# Estimates from a network trained on simulations for real and hypothetical materials (not first-principles results)

La<sub>2</sub>Ga<sub>4</sub>O<sub>9</sub> [Pbam]
functional: ML-r2SCAN
electronic contribution to the dielectric constant from r2SCAN: 3.81